Estimated by a model fitted to DFT

{"compound": "trichromium silicide (110) on top of KHgF3(110)", "method": "ML-predicted r2SCAN+rVV10", "remark": "this method failed a lab check: work of separation", "work of separation [J m⁻²]": 3.65}